Values estimated by a neural network for real and hypothetical materials (not simulated directly)

AlY4CaBa (space group I4/mmm)
functional: ML-DFT-r2SCAN
remark: probably metallic, and in good metals electrons carry most of the heat
κph,min: 0.433 W m-1 K-1

Mg3Ag2Al (space group P4/mmm)
functional: ML-DFT-r2SCAN
average interband contribution to Im(ε) in the 800–2500 nm range: 49.1

Ca3Al3P (space group P21/m)
functional: ML-DFT-r2SCAN
cohesion energy calculated with SO coupling: 3.53 eV per atom

C10H4Br4N2O2 (space group C2/c)
functional: ML-r2SCAN+rVV10
hole eff. mass (c direction): 2.64 m_0

Ti3CeO8 (space group P1)
functional: ML-DFT-r2SCAN
vibrational contribution to the free energy at 1000 K: -204 meV/atom

MnTl2Br2F4 (space group I4/m)
functional: ML-r2SCAN+rVV10 shifted to the HSE06 gap
birefringence Δn at 589 nm: 0.58

Al3CuSr3Ge2 (space group P-62m)
functional: ML-DFT-r2SCAN
solar absorptance of an opaque sample: 43.9 %

YRu2IrGa (space group P4/mmm)
functional: ML-DFT-r2SCAN
resistivity–mean free path product along the worst axis: 13.5 ×10⁻¹⁶ Ω m²

Tb2Si2O7 (space group P2_1/c)
functional: ML-DFT-r2SCAN
average speed of sound: 3.64 km s⁻¹

Pb7(NbO4)6 (space group P-1)
functional: ML-r2SCAN+U
electron density-of-states effective mass: 2.39 m_0

Rh2IrNi2Fe (space group Pnma)
functional: ML-DFT-r2SCAN
stiffness matrix element C13: 173 GPa

HfThMgN3 (space group Imm2), neutral Hf vacancy
functional: ML-r2SCAN+rVV10
total magnetic moment change ΔM upon vacancy formation: -0.001 Bohr magnetons